These calculated values have been blurred a little, so none is exact

Q: What does approximate DFT-HSE06 give for C on O's site next to N on O's site in monoclinic HfO2 [P21/c] (remark: a level of C_O–N_O may be missing)?
A: The transition level below conduction band (+3/+2) is 2.42 eV.

Q: What does approximate DFT-HSE06 give for the C(Ga)-Sc(Ga) associate in wurtzite GaN?
A: The binding energy (positive if they attract) (C_Ga(+2) + Sc_Ga(0) → C_Ga–Sc_Ga(+2)) is 0.65 eV.